Learned estimates of DFT results (not first-principles results)

ML-r2SCAN+U predicts that orthorhombic Sr2VO3 (space group Fddd, orthorhombic) has a predicted electronic band gap of 1.99 eV.
ML-r2SCAN gives a vanadium/Ga2AsP(110) Schottky contact a specific interface energy γ_i of 0.15 J m-2.
ML-r2SCAN+rVV10 gives the indium monotelluride (111) (Fm-3m)/iridium oxide (101) (P4_2/mnm) interface (remark: this method failed a lab check) a work of interfacial separation of 1.55 J m-2.
ML-r2SCAN+rVV10 gives a (101)-oriented surface of monoclinic PbC6Sb2H18Cl4 (space group P2_1/c, monoclinic) a surface energy γ of 0.15 J m-2.
ML-r2SCAN+rVV10 with HSE06 band edges predicts that monolayer SnS2 on Pt(111) (remark: this method failed a lab check) has a Schottky barrier to the conduction band of 0.33 eV.
ML-r2SCAN gives a (0001)-oriented surface of hexagonal Ti2MnC (space group P6_3/mmc, hexagonal) a surface energy γ of 1.99 J m-2.
ML-r2SCAN+rVV10 with HSE06 band edges predicts that I4/mmm Ba2PbO4(001) on F-43m GaAs(110) has a valence band offset ΔE_v (positive if lower in GaAs) of -1.93 eV.
ML-r2SCAN predicts that IrSr on amorphous HfO2 with 2 O/nm² between them (remark: a learned potential made the glass; this method failed a lab check) has an effective work function of 3.43 eV.
ML-HSE06 predicts that trigonal Nb3InCu3SnO14 (space group P-31m, trigonal) has an electronic contribution to the dielectric constant of 5.24.
ML-HSE06 on a learned potential's paths predicts that barium vacancy diffusion in orthorhombic BaSrF4 (space group Cmc2_1, orthorhombic) (ion charge: 2, path: the easiest) has a migration barrier of 1.30 eV.
ML-HSE06 predicts that Bi2MgV2O9 (space group I4/mmm) has a predicted electronic band gap of 3.32 eV.
ML-r2SCAN, without spin-orbit coupling, over all directions predicts that RbNbV2O8 (space group Pnma) has an electron band mass of 2.29 m_e.
ML-HSE06 gives a (100)-oriented surface of orthorhombic AgNO2 (space group Imm2, orthorhombic) (from the bulk band edges) an ionization potential of 6.58 eV.
ML-r2SCAN gives amorphous Hf60Ta26Al14 oxide (remark: a learned potential made the glass) a static relative permittivity of 17.6.
ML-r2SCAN gives a gallium/4H-SiC(000-1) Schottky contact a specific interface energy γ_i of 1.41 J m-2.
ML-r2SCAN predicts that a (211)-oriented surface of orthorhombic ZnCdBe(SO4)F4 (space group Pmma, orthorhombic) has an ionization potential of 7.96 eV.
ML-r2SCAN+rVV10 with HSE06 band edges predicts that silver(111) (Fm-3m)/zirconium trisulfide (001) (P2_1/m) (remark: this method failed a lab check) has a Schottky barrier to the conduction band of 0.21 eV.
ML-HSE06+SOC predicts that the Zn0.3125Cd0.6875Se/In0.5Al0.5As0.875Sb0.125 heterojunction grown on InP(001) (remark: this method failed a lab check) has a valence band offset ΔE_v (positive if lower in In0.5Al0.5As0.875Sb0.125) of -0.76 eV.
ML-r2SCAN predicts that the (10-14) surface of KGdO2 (space group R-3m) has an ionization potential of 3.85 eV.
ML-r2SCAN+rVV10 predicts that a-Ge–Sb–Se (34 at.% Ge, 20 at.% Sb and 46 at.% Se) (remark: a learned potential made the glass) has an energy of formation of -0.09 eV/atom.
ML-r2SCAN+rVV10 with HSE06 band edges predicts that monolayer BiOCl on PdBi2 (remark: this method failed a lab check) has a Schottky barrier to the conduction band of -0.34 eV.
ML-r2SCAN+rVV10 predicts that tetragonal CdBe4Te5 (space group I-4, tetragonal) (temperature: 300) has a direction-averaged phonon thermal conductivity of the isotopically pure crystal at room temperature from the Boltzmann transport equation with r2SCAN of 12.6 W/mK.
ML-r2SCAN gives AlPb on amorphous HfO2 (remark: a learned potential made the glass; this method failed a lab check) an effective work function of 3.61 eV.
ML-r2SCAN+rVV10 with HSE06 band edges predicts that Pm-3m HoHg(100) on Fm-3m KF(100), fit 2 (remark: this method failed a lab check; 4f levels left out) has a Schottky barrier to the conduction band of 0.43 eV.
ML-r2SCAN on a learned potential's paths gives oxygen vacancy diffusion in orthorhombic HfSnO4 (space group Pmn2_1, orthorhombic) (ion charge: -2, path: the easiest) a migration barrier of 1.23 eV.
ML-r2SCAN+rVV10 predicts that the (100) surface of LiAlSiTe2S2 (space group C2) has a surface energy γ of 0.50 J m-2.
ML-r2SCAN gives cubic CrFeP (space group F-43m, cubic) a plasma energy ħω_p of 3.09 eV.
ML-r2SCAN+rVV10 with HSE06 band edges predicts that K(110) on KBr(110) (rock salt structure) has a Schottky barrier to the conduction band of 0.64 eV.
ML-r2SCAN gives cubic Sr2Sn (space group Fm-3m, cubic) an electronic contribution to the dielectric constant of 10.1.
ML-r2SCAN+rVV10 predicts that monolayer GaSe on TiS2 has an unrelaxed work of separation W_sep of 0.25 J m-2.
ML-r2SCAN+rVV10 with HSE06 band edges gives Ge_P in orthorhombic Sr3In2P4 (space group Pnnm, orthorhombic) (at the defect's most favorable μ limit) (remark: further charges may be stable) a midgap formation energy of 0.90 eV.
ML-r2SCAN predicts that tetragonal BaDy2ZnS5 (space group I4/mcm, tetragonal) has an electronic part of the relative permittivity at the r²SCAN level of 6.35.